# Predictions of a model fitted to DFT for real and hypothetical materials

At the ML-r2SCAN level, monoclinic Ni6AuSn (C2/m) shows a bulk modulus B of 188 GPa.
At the ML-r²SCAN+rVV10 with HSE06 band edges level, monolayer ZrS3 on Cu(100) (remark: this method failed a lab check) shows a Schottky barrier Φn of 0.25 eV.